amorphous SiO2/HfO2 with an oxide layer of 50% La and 50% Ga by ML-r²SCAN (remark: a learned potential made the glass; this method failed a lab check; the HfO2 is largely crystalline) -> V<sub>t</sub> shift -0.363 V
ZnTeO<sub>4</sub>(010) in P2/c, monoclinic by ML-r2SCAN+U -> surface energy 0.75 J m-2
Li<sub>3</sub>Ta<sub>2</sub>VO<sub>6</sub> in Cmcm, orthorhombic, interstitial hydrogen by an ML model of the study of a defect (r2SCAN, against HSE06's band edges) (remark: further charges may be stable) -> formation energy of the defect with the Fermi level at mid-gap, under growth conditions that favour it 2.42 eV
Na<sub>2</sub>Tl<sub>3</sub>As in C2/m, monoclinic by ML-r2SCAN+rVV10 -> shear modulus μ 9.3 GPa